# A fitted model's guesses for possibly hypothetical materials (not calculations)

When tetragonal TiTeF₈ (space group No. 82) is calculated with ML-r²SCAN+rVV10, the hole mass is 4 m_e. When tetragonal ordered Sn₀.₁Ge₀.₉ (space group No. 119) is calculated with ML-HSE06, the estimated band gap is 0.5 eV. When the (Ni_Sb + Sb_Ni) defect complex in hexagonal Y₅NiSb₃ (space group No. 193) (charge: 0) is calculated with ML-r2SCAN, the energy to exchange two nearby atoms is 1.8 eV. We ran ML-r²SCAN+rVV10 on KYGeSe3 (space group P21/m) and found that its hole mass is 1.0 m_e. When rhombohedral La₆LuTlO₁₂ (space group No. 148) is calculated with ML-HSE06, the electronic permittivity is 4.0. We ran ML-DD-RSH-CAM on a missing P atom (VP) in tetragonal BeMgSi₂P₄ (space group No. 82) (remark: further charges may be stable) and found that its transition level above valence band (+1/0) is 1.1 eV. We ran ML-r2SCAN on RuO2 on GaAs(110) and found that its interface energy is -2.1 J/m². When orthorhombic NaBi₃S₅ (space group No. 62) is calculated with ML-HSE06, the estimated band gap is 1.9 eV. When the (Ga_Gd + Gd_Ga) defect complex in cubic Gd₃Ga₅O₁₂ (space group No. 230) (charge: 0) is calculated with ML-r2SCAN, the energy to exchange two nearby atoms is 2.9 eV. When orthorhombic YRhGa (space group No. 62) is calculated with ML-r²SCAN, quasi-harmonic to first order, the mean linear thermal expansion at 300 K by r2SCAN is 11 10⁻⁶/K. We ran ML-r²SCAN+rVV10 on cubic KF (space group No. 221) and found that its shear modulus is 23 GPa. When cubic HoTm₆Co₄Pd₄ (space group No. 225) is calculated with ML-r²SCAN, quasi-harmonic to first order, the mean linear thermal expansion at 300 K by r2SCAN is 11 10⁻⁶/K. When the Pnma Cr₃C₂(001)/P3̄m1 AgInSe₂(101̄2) interface, lattice match 3 is calculated with ML-r²SCAN+rVV10 with HSE06 band edges (remark: this method failed a lab check), the electron barrier is -0.4 eV. When orthorhombic La₂LiIrAl₄ (space group No. 38) is calculated with ML-r2SCAN, the plasma frequency is 2.9 eV. When LaInFeO4 (space group P4/nmm) is calculated with ML-r²SCAN+U, the hole mass is 5 m_e. We ran ML-HSE06 on Sb on O's site in SrY2O4 (space group Cmcm) (remark: further charges may be stable) and found that its transition level above valence band (0/-1) is 3.2 eV. We ran ML-HSE06 on the (001) facet of orthorhombic CsHGe₂O₅ (space group No. 62) (from the bulk band edges) and found that its ionization potential is 6.9 eV. We ran ML-r2SCAN on monoclinic TiRhPtSn (space group No. 11) and found that its resistivity at 300 K is 62 μΩ cm. When amorphous Al80Sb20 oxide is calculated with ML-r²SCAN+rVV10 (remark: a learned potential made the glass), the Young's modulus is 153 GPa. When rhombohedral BaSr₂(PO₄)₂ (space group No. 160) is calculated with ML-r2SCAN, the bulk modulus is 82 GPa. We ran ML-HSE06 on the (100) facet of orthorhombic LiBaBTe₃ (space group No. 62) (from the bulk band edges) and found that its ionization potential is 5.0 eV. When triclinic BaZnSn₂H₈ (space group No. 2) is calculated with ML-r²SCAN+rVV10, the electron effective mass is 0.6 m_e. We ran ML-r2SCAN on the (011) facet of monoclinic Mg₆BiGeO₈ (space group No. 3) and found that its surface energy is 0.7 J/m2. When triclinic Nd₄V₅Si₄O₂₂ (space group No. 2) is calculated with ML-r²SCAN+U, the hole mass is 6 m_e. When KLi3Ti2F12 (space group R-3) is calculated with ML-r2SCAN, the electron effective mass is 44 m_e. When melt-quenched amorphous SrCaLuSnON (18.4 at.% Sr, 16.3 at.% Ca, 9.4 at.% Lu, 8.4 at.% Sn, 11.4 at.% O and 36.1 at.% N) is calculated with ML-r²SCAN+rVV10 (remark: a learned potential made the glass), the density is 5.1 g/cm³. We ran ML-r²SCAN+rVV10 on hexagonal Ca₁₀V₆O₂₅ (space group No. 174) and found that its hole mass is 18 m_e. When the PdSi(111)/CuAu(101) interface is calculated with ML-r²SCAN+rVV10 (remark: this method failed a lab check), the work of separation is 2.5 J/m². We ran ML-r²SCAN+U on NiCrO2 (space group P21/m) and found that its bulk modulus is 171 GPa. When Ho on InAlP₂(110) is calculated with ML-r2SCAN, the interface energy is -3.1 J/m². We ran ML-r2SCAN on tetragonal Nb₄MoN₃ (space group No. 107) and found that its bulk modulus is 295 GPa. We ran ML-r²SCAN+rVV10 with HSE06 band edges on the P4₂/mnm TaO₂(100)/P4₂/mnm MnF₂(100) interface (remark: this method failed a lab check) and found that its electron barrier is 1.8 eV.